Ir(111) on VSi2(0001) (C40 structure) by ML-r2SCAN+rVV10 (remark: this method failed a lab check) → work of separation 5.18 J/m²